Surrogate-model predictions

zinc-blende ZnS (F-43m), Be on Zn's site next to Lu on Zn's site
functional: ML-HSE06
binding energy of the complex (Fermi energy at the valence band edge, positive means attraction): 0.16 eV

α-gallium nitride, K–F complex (K$_{\mathrm{i}}$–F$_{\mathrm{N}}$)
functional: ML-estimated HSE06
binding energy of the complex (F$_{\mathrm{N}}^{2+}$ + K$_{\mathrm{i}}^{+}$ -> (F$_{\mathrm{N}}$–K$_{\mathrm{i}}$)$^{3+}$, positive means attraction): -0.91 eV

cubic scandium oxide, Sc–Sb complex (Sc$_{\mathrm{i}}$–Sb$_{\mathrm{Sc}}$)
functional: surrogate HSE06
remark: shallow levels aren't counted
ε(+/0) − E$_{v}$: 4.75 eV

MgO (Fm-3m), Cr migration by the interstitial mechanism, rock-salt, charge +2
functional: ML-predicted r²SCAN
migration barrier: 0.7 eV

HfSiO$_{4}$ (hafnium silicate) (No. 141), Ti–Mn complex (TiHf–MnSi)
functional: estimated HSE06
remark: shallow levels aren't counted
ε(+/0) − E$_{v}$: 1.71 eV

4H-silicon carbide (No. 186), H–Cl complex (H$_{\mathrm{i}}$–Cl$_{\mathrm{i}}$)
functional: surrogate HSE06
remark: shallow levels aren't counted
ε(0/2-) − E$_{v}$: 3.09 eV

bixbyite In2O3 (Ia-3), Sc on In's site next to interstitial F
functional: ML-HSE06
remark: shallow levels aren't counted
ε(0/-) − E$_{v}$: 1.12 eV

fcc silver (No. 225), Ag-vacancy-assisted migration of Ag-site Pt
functional: ML-predicted r²SCAN
migration barrier: 0.9 eV

monoclinic zirconia (No. 14), N–Mn complex (N$_{\mathrm{i}}$–Mn$_{\mathrm{i}}$)
functional: surrogate HSE06
remark: shallow levels aren't counted
ε(-/2-) − E$_{v}$: 4.16 eV

wurtzite BeO (P63mc), Li on Be's site next to N on O's site
functional: ML-estimated HSE06
binding energy of the complex (Li$_{\mathrm{Be}}^{0}$ + N$_{\mathrm{O}}^{+}$ -> (Li$_{\mathrm{Be}}$–N$_{\mathrm{O}}$)$^{+}$, positive means attraction): 1.88 eV

baddeleyite-type hafnium oxide, Cr–vacancy complex (Cr$_{\mathrm{i}}$–V$_{\mathrm{Hf}}$)
functional: ML-HSE06
remark: shallow levels aren't counted
ε(2+/+) − E$_{v}$: 1.68 eV

2H-molybdenum disulfide, O–Be complex (O$_{\mathrm{i}}$–Be$_{\mathrm{Mo}}$)
functional: ML-HSE06
remark: shallow levels aren't counted
ε(-/2-) − E$_{v}$: 0.79 eV

β-Ga2O3 (C2/m), N on O's site next to interstitial Cu
functional: surrogate HSE06
remark: shallow levels aren't counted
ε(4+/3+) − E$_{v}$: 0.59 eV

B3 aluminum arsenide, Cd–Be complex (CdAl–BeAl)
functional: ML-estimated HSE06
binding energy of the complex (Fermi energy at mid-gap, positive means attraction): -0.31 eV

zinc-blende ZnSe (F-43m, No. 216), interstitial F atom neighboring B at the Zn position
functional: surrogate HSE06
binding energy of the complex (Fermi energy at the valence band edge, positive means attraction): 0.31 eV

α-tin monoxide, N–La complex (NO–LaSn)
functional: ML-estimated HSE06
binding energy of the complex (Fermi energy at the valence band edge, positive means attraction): 0.36 eV

2H-aluminum nitride, vacancy–P complex (VN–PN)
functional: ML-estimated HSE06
binding energy of the complex (P$_{\mathrm{N}}^{+}$ + V$_{\mathrm{N}}^{2+}$ -> (P$_{\mathrm{N}}$–V$_{\mathrm{N}}$)$^{3+}$, positive means attraction): 0.45 eV

diamond-cubic carbon (No. 227), C-vacancy-assisted migration of C-site Au, singly negative
functional: ML-estimated HSE06
migration barrier: 9.87 eV

fcc gold (No. 225), Au-vacancy-assisted migration of Au-site Sn
functional: ML-estimated r²SCAN
migration barrier: 0.71 eV

A-lanthanum oxide, vacancy–K complex (VO–KLa)
functional: surrogate HSE06
remark: shallow levels aren't counted
ε(2+/0) − E$_{v}$: 0.93 eV

diamond cubic Si (Fd-3m), interstitial Mn next to interstitial O
functional: estimated HSE06
binding energy of the complex (neutral defects, positive means attraction): 0.65 eV

β-silicon nitride, vacancy–vacancy complex (VSi–VN)
functional: ML-predicted HSE06
remark: shallow levels aren't counted
ε(3-/5-) − E$_{v}$: 5.75 eV

rutile germanium dioxide (No. 136), diffusion of interstitial S, doubly positive
functional: surrogate r²SCAN
migration barrier: 1.48 eV

zinc-blende cadmium telluride (No. 216), Li–Cl complex (LiCd–ClTe)
functional: estimated HSE06
binding energy of the complex (neutral defects, positive means attraction): 2.17 eV

2H-WSe2 (P63/mmc), Re on W's site next to interstitial Ni
functional: ML-HSE06
binding energy of the complex (Re$_{\mathrm{W}}^{0}$ + Ni$_{\mathrm{i}}^{0}$ -> (Re$_{\mathrm{W}}$–Ni$_{\mathrm{i}}$)$^{0}$, positive means attraction): 0.17 eV

2H-tungsten disulfide (No. 194), Nb–Mo complex (NbW–MoW)
functional: surrogate HSE06
binding energy of the complex (neutral defects, positive means attraction): -0.17 eV

sinoite (disilicon dinitride oxide), Te–Mg complex (TeO–MgSi)
functional: ML-HSE06
remark: shallow levels aren't counted
ε(3+/2+) − E$_{v}$: 0.87 eV

rutile titanium dioxide (No. 136), diffusion of interstitial Ni, net charge 0
functional: estimated r²SCAN
migration barrier: 0.48 eV

BN (F-43m), C on N's site next to interstitial Na
functional: ML-predicted HSE06
binding energy of the complex (neutral defects, positive means attraction): 5.78 eV

quartz (silica) (No. 154), vacancy–Ba complex (VSi–BaSi)
functional: ML-predicted HSE06
binding energy of the complex (Ba$_{\mathrm{Si}}^{2-}$ + V$_{\mathrm{Si}}^{0}$ -> (Ba$_{\mathrm{Si}}$–V$_{\mathrm{Si}}$)$^{2-}$, positive means attraction): 4.05 eV

cuprite cuprous oxide (No. 224), diffusion of interstitial Ta, net charge +5
functional: ML-r²SCAN
migration barrier: 1.23 eV

diamond-cubic germanium (No. 227), diffusion of interstitial P, singly negative
functional: estimated r²SCAN
migration barrier: 0.66 eV